Approximate values: calculated results with some random noise added.

For tetragonal zinc tin phosphide (110) deposited on cubic lanthanum hafnate (110), the CBO (ZnSnP₂ − La₂Hf₂O₇) expected from approximate r2SCAN+rVV10 with HSE06 band edges is -1.2 eV.
The approximate r2SCAN+rVV10 with HSE06 band edges n-SBH for single-layer tungsten diselenide/indium(001) (remark: this method failed a lab check: a barrier's change between two contacts, against spectra) is about 0.69 eV.
For monoclinic SrBi₂O₄(100) deposited on hexagonal lithium peroxide (112̄0), the approximate r2SCAN+rVV10 with HSE06 band edges CBO (SrBi₂O₄ − LiO) is -0.6 eV.
With approximate r2SCAN+rVV10 with HSE06 band edges, the CBO (InSe − KAgO) for P63/mmc InSe(0001) on I4/mmm KAgO(110) is -2.50 eV.
The predicted association energy for (C_O-Zn_Al)[−] from C_O[0] + Zn_Al[−] (> 0 is attractive) for C on O's site next to Zn on Al's site in alpha-Al2O3 (R-3c), using approximate HSE06, is about 0.27 eV.
Going by approximate HSE06, the solute segregation energy ΔE_seg referenced to a bulk-like site in Si for a substitutional Al impurity (Ge or Si site) at the Ge-on-Si(110) interface (areal density 1.59 × 10¹⁴ cm⁻²) should be about -0.56 eV.
Approximate r2SCAN (VASP, relaxed, k points: 4) | the P-on-Si defect in atomic layer 4 (site 2, next to 4 Si atoms) of the Si/amorphous Co₀.₅₀Si₀.₅₀ junction, sample 1 | segregation energy relative to the bulk | about -0.5 eV
In this work, the CBO (HfS₃ − IrF₃) for monoclinic hafnium trisulfide (001) deposited on rhombohedral iridium trifluoride (101̄4) at the approximate r2SCAN+rVV10 with HSE06 band edges level is -2.52 eV.
